Learned estimates of DFT results for real and hypothetical materials (not calculations)

## orthorhombic AlInN$_{2}$(110) [wurtzite (10-10)] deposited on orthorhombic InGaN$_{2}$(010) [wurtzite (10-10)], lattice match 2
ML-r2SCAN+rVV10 with HSE06 band edges results
valence offset (film less substrate): -0.31 eV